Estimated by a model fitted to DFT

At the surrogate r2SCAN+rVV10 level, a TaC(100) (Fm$\bar{3}$m)/Ba$_{2}$MgWO$_{6}$(110) (Fm$\bar{3}$m) stack (remark: this method failed a lab check: work of separation) shows an ideal work of separation of 1.01 J m⁻².
At the surrogate r2SCAN+rVV10 level, an YB$_{4}$(001) (P4/mbm)/Al(110) (Fm$\bar{3}$m) stack shows an ideal work of separation of 2.76 J m⁻².
At the surrogate r2SCAN+rVV10 level, a Cu(110) (Fm$\bar{3}$m)/AlNbO$_{4}$(110) (C2/m) stack (remark: this method failed a lab check: work of separation) shows an ideal work of separation of 1.09 J m⁻².
According to surrogate r2SCAN+rVV10, a NiSi$_{2}$(110) (Fm$\bar{3}$m)/LaMg$_{3}$(110) (Fm$\bar{3}$m) stack has an ideal work of separation of 2.48 J m⁻².
According to surrogate r2SCAN+rVV10, a Cu(100) (Fm$\bar{3}$m)/CaAg(001) (Cmcm) stack has an ideal work of separation of 2.22 J m⁻².
According to surrogate r2SCAN+rVV10, a TaAs$_{2}$(20$\bar{1}$) (C2/m)/SrSn(010) (Cmcm) stack has an ideal work of separation of 1.38 J m⁻².
At the surrogate r2SCAN+rVV10 level, a MgCu$_{2}$(111) (Fd$\bar{3}$m)/BaF$_{2}$(110) (Fm$\bar{3}$m) stack (remark: this method failed a lab check: work of separation) shows an ideal work of separation of 1.06 J m⁻².
According to surrogate r2SCAN+rVV10, Fm-3m Cu(111) on R-3m KYS2(0001) (remark: this method failed a lab check: work of separation) has an ideal work of separation of 0.34 J m⁻².
According to surrogate r2SCAN+rVV10, a GaSe(0001) (P$\bar{6}$m2)/HfS$_{3}$(001) (P2$_{1}$/m) stack has an ideal work of separation of 0.24 J m⁻².
At the surrogate r2SCAN+rVV10 level, a Mo$_{3}$Ge(100) (Pm$\bar{3}$n)/Sm$_{2}$O$_{2}$S(0001) (P$\bar{3}$m1) stack (remark: this method failed a lab check: work of separation) shows an ideal work of separation of 1.79 J m⁻².
At the surrogate r2SCAN+rVV10 level, a CoPt(101) (P4/mmm)/Ca$_{2}$V$_{2}$O$_{7}$(100) (P$\bar{1}$) stack (remark: this method failed a lab check: work of separation) shows an ideal work of separation of 1.06 J m⁻².
At the surrogate r2SCAN+rVV10 level, Sb(0001)/Si-terminated V$_{3}$Si(111) (A15 structure) (remark: this method has passed no lab check, and failed one on pairs that react) shows an ideal work of separation of 1.52 J m⁻².
According to surrogate r2SCAN+rVV10, Y(0001) on AlN(11−20) (wurtzite structure) (remark: this method failed its lab check) has an ideal work of separation of 2.38 J m⁻².
According to surrogate r2SCAN+rVV10, I4/mcm Zr2Ni(101) on R-3m PdCoO2(01-12) has an ideal work of separation of 4.07 J m⁻².
According to surrogate r2SCAN+rVV10, a MnPt(110) (P4/mmm)/SrSn(111) (Cmcm) stack has an ideal work of separation of 2.03 J m⁻².
According to surrogate r2SCAN+rVV10, a Co$_{2}$FeAl(100) (Fm$\bar{3}$m)/TaIr$_{3}$(111) (Pm$\bar{3}$m) stack has an ideal work of separation of 4.7 J m⁻².
At the surrogate r2SCAN+rVV10 level, Zr(0001)/MgGa$_{2}$O$_{4}$(001) (spinel structure) (remark: this method failed a lab check: a work of adhesion's change between two substrates) shows an ideal work of separation of 2.37 J m⁻².
According to surrogate r2SCAN+rVV10, Al(111)/Nb$_{2}$O$_{5}$(110) (B-type pentoxide structure) (remark: this method failed a lab check: a work of adhesion's change between two substrates) has an ideal work of separation of 1.26 J m⁻².
At the surrogate r2SCAN+rVV10 level, F-43m ScNiSb(110) on R-3c InF3(10-14) shows an ideal work of separation of 2.32 J m⁻².
According to surrogate r2SCAN+rVV10, a Hf$_{5}$Te$_{4}$(100) (I4/m)/FeNi$_{3}$(110) (Pm$\bar{3}$m) stack has an ideal work of separation of 2.61 J m⁻².
According to surrogate r2SCAN+rVV10, a Cr$_{3}$Si(110) (Pm$\bar{3}$n)/IrGe$_{4}$(0001) (P3$_{1}$21) stack has an ideal work of separation of 4.42 J m⁻².
According to surrogate r2SCAN+rVV10, Ama2 Sr2SnS4(010) on Amm2 KNbO3(010) has an ideal work of separation of 0.98 J m⁻².
According to surrogate r2SCAN+rVV10, a K$_{3}$As(0001) (P6$_{3}$/mmc)/Ba$_{3}$As$_{2}$O$_{8}$(0001) (R$\bar{3}$m) stack has an ideal work of separation of 1 J m⁻².
At the surrogate r2SCAN+rVV10 level, a NbPd$_{3}$(001) (I4/mmm)/Co$_{2}$AlSi$_{2}$(0001) (P$\bar{3}$m1) stack shows an ideal work of separation of 4.04 J m⁻².
At the surrogate r2SCAN+rVV10 level, a Zr$_{3}$AlN(021) (Cmcm)/Gd$_{2}$BiO$_{2}$(103) (I4/mmm) stack shows an ideal work of separation of 2.33 J m⁻².
At the surrogate r2SCAN+rVV10 level, a Ti$_{6}$Ge$_{5}$(110) (Ibam)/VNi$_{3}$(101) (I4/mmm) stack shows an ideal work of separation of 4.42 J m⁻².
At the surrogate r2SCAN+rVV10 level, a TaN(100) (Fm$\bar{3}$m)/PtSn(10$\bar{1}$1) (P6$_{3}$/mmc) stack shows an ideal work of separation of 2.1 J m⁻².
At the surrogate r2SCAN+rVV10 level, Im-3m Ta(110) on P4/mbm Mo3B2(100) shows an ideal work of separation of 5.62 J m⁻².
At the surrogate r2SCAN+rVV10 level, Pm-3m SrHg(100) on P63/mmc Er(10-10) shows an ideal work of separation of 1.96 J m⁻².
At the surrogate r2SCAN+rVV10 level, a CuAu$_{3}$(100) (Pm$\bar{3}$m)/Hf(10$\bar{1}$1) (P6$_{3}$/mmc) stack shows an ideal work of separation of 4.28 J m⁻².
At the surrogate r2SCAN+rVV10 level, an YbHg(111) (Pm$\bar{3}$m)/V(110) (Im$\bar{3}$m) stack shows an ideal work of separation of 2.48 J m⁻².
At the surrogate r2SCAN+rVV10 level, a Hf$_{5}$Si$_{3}$(10$\bar{1}$0) (P6$_{3}$/mcm)/TiRu(110) (Pm$\bar{3}$m) stack shows an ideal work of separation of 4.89 J m⁻².